Estimates, from a fitted model

Columns: ML-estimated thermal conductivity [W/(m K)]; ML-estimated formation energy [eV/atom]
Ba8Hf3V2O19: 1.45 -3.34
AgCo1.75Sn0.25S4: 2.47 -0.45
NiSn3P4: 15.4 -0.20
InHg7O6Cl5: 0.78 -0.79
FeGe2Ag4Te7: 0.56 -0.12
Tl3PS3: 0.451 -0.39
Zr2Sc12P7 (P-6, no. 174): 3.59 -1.26
Y0.16Al0.84P: 4.66 -0.89
Sr4NdB3O10: 1.42 -3.23
Fm-3m In3TaO7: 2.40 -2.28
HfS0.81Se1.19 (P-3m1, no. 164): 5.6 -1.61
Cu3SnI10: 0.69 -0.33
Yb0.6Sc1.4C2O7: 4.08 -2.67
BaPr2S4: 1.24 -2.42
NiGeRh: 8.1 -0.44
PbS2 (lead(IV) sulfide): 1.46 -0.36
YErP: 11.2 -1.27
Pb1.71Bi0.29Ir: 5.1 -0.04
BaTeH4S6: 0.80 -0.53
Si5Ru4: 10.2 -0.56
ErCaBi: 4.99 -0.83
In4GeTe4: 0.67 -0.35
KGaS2 (potassium thiogallate): 2.77 -1.26
Bi2BS3: 1.07 -0.33